cubic intermetallic PdNiBe4 [#216], Vac_Ni^0 defect, Ni-rich by ML-r2SCAN+rVV10 => E_f 2.41 eV